According to ML-r²SCAN with HSE06 band edges, ReO₃ on top of β-Ga₂O₃ (2̄01) (remark: this method failed a lab check) has a p-type SBH of 2.5 eV.
At the ML-r²SCAN shifted to the HSE06 gap level, Ac6CrO12 (R-3) shows an α at 589 nm (direct transitions only) of 11 per μm.
At the ML-r2SCAN level, SrTi₁₂Ni₈As₁₀ (strontium titanium nickel arsenide) (P6̄2m) shows a longitudinal elastic wave velocity (v_l) of 5.9 km/s.
At the ML-r2SCAN level, Sr₃Pt₇Cu₂ intermetallic (R3̄m) shows an interband ε_2 at 3 eV of 11.
According to ML-r²SCAN+rVV10, KCl (muriate of potash) (Pm3̄m) has a valence band DOS mass of 5 mₑ.
According to ML-r2SCAN, Y2InGe3O6 (R-3m) has a cohesive energy including spin-orbit coupling of 5.4 eV atom⁻¹.
According to ML-r²SCAN+rVV10 and r²SCAN, Sc₂CdS₄ thiospinel has a band strength A of the most intense IR absorption of 2624 km/mol.
At the ML-r²SCAN+rVV10 level, TeNBr (P6₃mc) shows a total magnetic moment per atom of 0.00 μ_B/atom.
At the ML-r2SCAN level, TiBePd₃Rh intermetallic (P6̄2m) shows a universal elastic anisotropy index of 0.8.
According to ML-r²SCAN + spin-orbit coupling, Zn₂GeS₄ (I4̄2m) has a conduction-band spin splitting of 0 meV.
At the ML-r2SCAN level, CaMnFe3O7 (Cm) shows a phonon free energy at 298 K of 41 meV per atom.
According to ML-r2SCAN, TiAlIr₆ intermetallic (P6₃/mmc) has a spin polarization ratio at the Fermi energy (absolute value) of 4 %.
At the ML-r²SCAN+U level, Ti3NbFeO8 (Cmcm) (at 300 K) shows a phonon frequency below which 50% of the heat is carried of 74 1/cm.
According to ML-r²SCAN+rVV10, Sc5HgBi2AsC (I-4m2) has a stiffness coefficient c66 of 48 GPa.
According to ML-r2SCAN, BaAgC (Cmcm) has an interband ε_2 at 1.25 eV of 7.
At the ML-r2SCAN level, HfNb(PO₄)₃ (R3c) shows an electron polaron binding energy of 409 meV.
According to ML-r²SCAN and HSE06, Gd₃NiAlS₇ (gadolinium nickel aluminum sulfide) (P6₃) has a largest longitudinal piezoelectric modulus d of 12 pC/N.
According to ML-r²SCAN+rVV10 and r²SCAN, Cs₂PdBr₄ (cesium tetrabromopalladate) (P4/mmm) has an infrared intensity sum of 241 km/mol.
According to ML-r²SCAN+U shifted to the HSE06 gap, Cs₂LiCeCl₆ (cesium lithium cerium chloride) (Fm3̄m) has an estimated optical absorption onset relative to E_g of 1.59 eV.
At the ML-r2SCAN level, SrTb₂PdO₅ (strontium terbium palladium oxide) (P4/mbm) shows an amorphous limit of the lattice thermal conductivity of 1.0 W/m-K.
At the ML-r²SCAN+rVV10 level, Fm-3m NaF(100) on Ia-3 In2O3(110) shows an interfacial dipole of -1.4 eV.
At the ML-DD-r²SCANH with spin-orbit coupling level, Mg₂SnSe₄ (magnesium tin selenide) (I4̄) shows an offset of the lowest direct gap above the band gap computed with DD-r²SCANH of 0.00 eV.
At the ML-r²SCAN+rVV10 level, MgMo₂Se₄N₂ (Cc) shows a Debye temperature T_D of 251 K.
At the ML-r²SCAN+U+rVV10 level, LuMoO₄ (lutetium molybdenum oxide) (P2/c) shows a total magnetic moment per atom of 0.00 μ_B/atom.